Estimated by a model fitted to DFT

bct In(110) grown on 3C-Ag(110)
functional: ML-predicted r2SCAN+rVV10
work of separation: 1.75 J/m²

I4/mmm Ba2HfS4(001) on P-3m1 MgBr2(0001)
functional: ML-predicted r2SCAN+rVV10
work of separation: 0.26 J/m²

R-3m Ba2PCl(10-14) on I41/amd HfSiO4(110)
functional: ML-predicted r2SCAN+rVV10
work of separation: 0.62 J/m²

Pm-3m LaPd3(100) on I41/amd Zr9S2(001)
functional: ML-predicted r2SCAN+rVV10
work of separation: 4.23 J/m²